Estimated by a model fitted to DFT

With ML-r²SCAN+rVV10, we obtain for P-3m1 SiTe2(10-10) on R-3m RbLuSe2(10-14) (remark: this method failed a lab check: work of separation) a work of separation W_sep of 0.3 J/m2.
Calculations on Pm-3m NiAl(111) on P63/mmc La(0001) with ML-r²SCAN+rVV10 yield a work of separation W_sep of 3.5 J/m2.